Approximate values from a learned model for possibly hypothetical materials.

compound & symmetry & functional & largest effective transverse piezoelectric coefficient of a clamped film [C/m²] \\
\hline
Ca4MgNiHgS7 & P-4m2 & ML-DFT-r2SCAN & 0.5 \\
Ag$_4$TiSe$_4$ & I-42m, tetragonal & ML-r2SCAN+rVV10 and r2SCAN & 0.4 \\
Ba3Cd3In2S9 & P-4m2 & ML-DFT-r2SCAN & 0.31 \\
GdFe$_3$(BS$_3$)$_4$ & R32, rhombohedral & ML-r2SCAN+U and HSE06 & 0.5 \\
Rb$_5$Sc$_3$O$_6$ & I-42d, tetragonal & ML-r2SCAN+U and HSE06 & 0.14 \\
aluminate sodalite Sr$_4$Al$_6$O$_{12}$S & - & ML-DFT-r2SCAN & 0.6 \\
indium monosulfide & R3m, rhombohedral & ML-r2SCAN+rVV10 and r2SCAN & 0.15 \\
BiAl3Sb4 & P-43m & ML-r2SCAN+rVV10 and r2SCAN & 0.11 \\
Ca$_7$ScBe$_7$SbS$_{17}$ & P3m1, trigonal & ML-DFT-r2SCAN & 0.35 \\
Ag$_3$POS$_3$ & Cmc2$_1$, orthorhombic & ML-DFT-r2SCAN & 0.5 \\
Nb2Rh2GaSb & I-42d & ML-DFT-r2SCAN & 0.5 \\
Ge$_2$H$_2$CaO$_4$ & P4$_3$2$_1$2, tetragonal & ML-r2SCAN+rVV10 and r2SCAN & 0.04 \\
Y$_2$Ag$_2$Se$_3$S & Cm, monoclinic & ML-r2SCAN+rVV10 and r2SCAN & 0.29 \\
GeTi$_3$O$_8$ & P3$_2$21, trigonal & ML-DFT-r2SCAN & 0.5 \\
ZnTeP$_2$O$_6$ & Cm, monoclinic & ML-DFT-r2SCAN & 0.9 \\
Ba$_2$OSe & Pmn2$_1$, orthorhombic & ML-r2SCAN+rVV10 and r2SCAN & 0.7 \\